Formula, Space group, System, Theory, Remark, Result
Li6Er3Sc5Mn2O18, R3m, at 300 K, ML-r²SCAN+U, -, lattice thermal conductivity without isotope scattering 4 W/m·K
amorphous Zn58In33Zr9 oxide, -, -, ML-r²SCAN+rVV10, a learned potential made the glass, volumetric mass density 6.1 g/cm^3